# Output of a DFT surrogate for materials that may not exist (not calculations)

| Compound | Theory | Remark | Energy of formation [eV per atom] |
|---|---|---|---|
| a-Y-Si-O-N (cation ratio Y:Si = 65:35, N/(N+O) = 0.48) | ML-r2SCAN+rVV10 | a learned potential made the glass | -2.61 |